Machine-learning estimates, not calculations

{"compound": "rhombohedral perovskite LaAlO3", "system": "Br-on-O substitution adjacent to a Sr-on-La substitution (Br(O)–Sr(La))", "method": "estimated HSE06 hybrid DFT", "pair binding energy for E_F at midgap (> 0 is attractive) [eV]": 0.29}
{"compound": "m-HfO2", "system": "Zr-on-Hf substitution adjacent to an interstitial Fe atom (Zr(Hf)–Fe(i))", "method": "estimated HSE06 hybrid DFT", "remark": "shallow levels aren't counted", "(3+/4+) defect level above the top of the valence band [eV]": 0.79}
{"compound": "diamond (C)", "system": "K at a substitutional site adjacent to a C self-interstitial (K(C)–C(i))", "method": "ML-estimated HSE06 hybrid DFT", "pair binding energy for K(C)^1+ + C(i)^0 → (K(C)-C(i))^1+ (> 0 is attractive) [eV]": 5.51}
{"compound": "CdTe (cadmium telluride)", "system": "Pd interstitial migration, 2+ charge state", "method": "estimated r2SCAN meta-GGA", "migration barrier [eV]": 0.57}
{"compound": "diamond cubic Si", "space_group": "Fd-3m", "system": "Bi on Si's site next to Pd on Si's site", "method": "surrogate HSE06 hybrid DFT", "pair binding energy for Bi(Si)^1+ + Pd(Si)^1- → (Bi(Si)-Pd(Si))^0 (> 0 is attractive) [eV]": 0.57}
{"compound": "BN", "space_group": "F-43m", "system": "Ge migration by the vacancy mechanism, zinc-blende, on B's site, paired with a vacancy of B, charge -2", "method": "ML-predicted r2SCAN meta-GGA", "migration barrier [eV]": 3.63}
{"compound": "ZrSiO4", "space_group": "I41/amd", "system": "Cu on Zr's site next to N on O's site", "method": "estimated HSE06 hybrid DFT", "pair binding energy for Cu(Zr)^0 + N(O)^4+ → (Cu(Zr)-N(O))^4+ (> 0 is attractive) [eV]": 3.88}
{"compound": "molybdenite (MoS2)", "space_group": "P63/mmc", "system": "Cl-on-S substitution adjacent to a Hf-on-Mo substitution (Cl(S)–Hf(Mo))", "method": "ML-HSE06 hybrid DFT", "pair binding energy for neutral defects (> 0 is attractive) [eV]": 1.68}
{"compound": "baddeleyite (ZrO2)", "system": "Ge-on-Zr substitution adjacent to an interstitial vanadium atom", "method": "ML-predicted HSE06 hybrid DFT", "pair binding energy for neutral defects (> 0 is attractive) [eV]": 1.66}
{"compound": "GaSb (gallium antimonide)", "system": "C-on-Sb substitution adjacent to an interstitial Mn atom (C(Sb)–Mn(i))", "method": "estimated HSE06 hybrid DFT", "remark": "shallow levels aren't counted", "(0/1+) defect level above the top of the valence band [eV]": 0.29}
{"compound": "4H-SiC", "system": "Cl-on-Si substitution adjacent to a Sc-on-Si substitution (Cl(Si)–Sc(Si))", "method": "estimated HSE06 hybrid DFT", "remark": "shallow levels aren't counted", "(0/1+) defect level above the top of the valence band [eV]": 1.64}
{"compound": "alpha-Al2O3", "space_group": "R-3c", "system": "Ca-on-Al substitution adjacent to a Hf-on-Al substitution (Ca(Al)–Hf(Al))", "method": "ML-estimated HSE06 hybrid DFT", "remark": "shallow levels aren't counted", "(1-/0) defect level above the top of the valence band [eV]": 7.19}
{"compound": "cubic Y2O3", "space_group": "Ia-3", "system": "Ga-on-Y substitution adjacent to an O self-interstitial (Ga(Y)–O(i))", "method": "estimated HSE06 hybrid DFT", "pair binding energy for Ga(Y)^0 + O(i)^0 → (Ga(Y)-O(i))^0 (> 0 is attractive) [eV]": 0.5}
{"compound": "GaAs (gallium arsenide)", "system": "antisite Ga on the As sublattice adjacent to a Ge-on-Ga substitution (Ga(As)–Ge(Ga))", "method": "ML-estimated HSE06 hybrid DFT", "pair binding energy for Ga(As)^1- + Ge(Ga)^1+ → (Ga(As)-Ge(Ga))^0 (> 0 is attractive) [eV]": 0.84}
{"compound": "cubic In2O3", "system": "K-on-In substitution adjacent to an interstitial Fe atom (K(In)–Fe(i))", "method": "ML-estimated HSE06 hybrid DFT", "pair binding energy for K(In)^0 + Fe(i)^3+ → (K(In)-Fe(i))^3+ (> 0 is attractive) [eV]": 1.21}
{"compound": "Ga2O3 (gallium oxide)", "space_group": "C2/m", "system": "Br interstitial migration, β-phase, 3+ charge state", "method": "ML-predicted r2SCAN meta-GGA", "migration barrier [eV]": 0.72}
{"compound": "tungstenite (WS2)", "space_group": "P63/mmc", "system": "Li-on-W substitution adjacent to a Nb-on-W substitution (Li(W)–Nb(W))", "method": "surrogate HSE06 hybrid DFT", "remark": "shallow levels aren't counted", "(1-/0) defect level above the top of the valence band [eV]": 0.15}
{"compound": "hexagonal La2O3", "space_group": "P-3m1", "system": "Se-on-O substitution adjacent to a vacant La site (Se(O)–Va(La))", "method": "ML-estimated HSE06 hybrid DFT", "pair binding energy for Se(O)^0 + Va(La)^3- → (Se(O)-Va(La))^3- (> 0 is attractive) [eV]": 1.02}
{"compound": "sinoite (Si2N2O)", "system": "Ti-on-Si substitution adjacent to an interstitial K atom (Ti(Si)–K(i))", "method": "ML-HSE06 hybrid DFT", "remark": "shallow levels aren't counted", "(2-/1-) defect level below the bottom of the conduction band [eV]": 0.2}
{"compound": "ZnO (zinc oxide)", "system": "Cr interstitial migration, neutral charge state", "method": "ML-predicted r2SCAN meta-GGA", "migration barrier [eV]": 0.93}
{"compound": "α-quartz SiO2", "system": "As-on-O substitution adjacent to a P-on-Si substitution (As(O)–P(Si))", "method": "ML-HSE06 hybrid DFT", "remark": "shallow levels aren't counted", "(1+/2+) defect level above the top of the valence band [eV]": 1.38}
{"compound": "beta-Si3N4", "system": "Al-on-Si substitution adjacent to an Y-on-Si substitution (Al(Si)–Y(Si))", "method": "ML-HSE06 hybrid DFT", "pair binding energy for Al(Si)^1- + Y(Si)^1- → (Al(Si)-Y(Si))^2- (> 0 is attractive) [eV]": -0.72}
{"compound": "GaN (gallium nitride)", "system": "C-on-N substitution adjacent to a N self-interstitial (C(N)–N(i))", "method": "estimated HSE06 hybrid DFT", "pair binding energy for C(N)^1+ + N(i)^3+ → (C(N)-N(i))^4+ (> 0 is attractive) [eV]": 3.56}
{"compound": "CuAu-type InGaAs2", "system": "B-on-Ga substitution adjacent to a Mn-on-In substitution (B(Ga)–Mn(In)), an ordered alloy", "method": "estimated HSE06 hybrid DFT", "pair binding energy for B(Ga)^0 + Mn(In)^0 → (B(Ga)-Mn(In))^0 (> 0 is attractive) [eV]": -0.07}